ML estimates for known or invented materials:

Al2SrCa8 (C2/m) was studied in ML-r²SCAN, where its imaginary part of the dielectric constant due to interband transitions at 1.5 eV equals 17.3.
Within ML-r2SCAN+rVV10, Ta2InTe4 (P2/m) is found to have an imaginary part of the dielectric constant due to interband transitions at 1.25 eV of 8.8.
Within ML-r²SCAN, La6Hf2Ti3Zn2Fe4Ag4 (P3m1) is found to have a bare Drude plasma energy of 2.16 eV.
MoK2Si3O9 (P-1) was studied in ML-r2SCAN+U, where its cV(298 K) equals 0.641 J/g·K.
Hf2Cu21Bi7P7N (Cmmm) was studied in ML-r2SCAN+rVV10, where its absolute value of the spin polarization at EF equals 3.0 %.
BaCaMn2Si3Ru (Cm) was studied in ML-r²SCAN, where its σ_abs/V for a small spherical nanoparticle in water at λ = 700–1350 nm equals 5.77 μm²/μm³.
Within ML-r²SCAN, Pt5Ir5V (P1) is found to have a maximum plasma frequency of 4.16 eV.
SrCe2Tl2S6 (C2/m) was studied in ML-r2SCAN+SOC, where its valence-band spin-splitting constant equals 0.0000 eV Å.
Pt3SnGa5LaSr4 (P-6) was studied in ML-r²SCAN, where its R(633 nm) equals 54.6 %.
Within ML-r²SCAN, Co6MnP4 (P4/ncc) is found to have a cell volume per atom of 11.0 Å^3/atom.
Within ML-r2SCAN+rVV10, Pt(111) on C(110) (diamond structure) (remark: this method failed a lab check) is found to have a work of adhesion (limited to the metal's work of cohesion) of 4.20 J m-2.
Ni22Sn7S4 (Cm) was studied in ML-r2SCAN+rVV10, where its absolute value of the spin polarization at EF equals 3.0 %.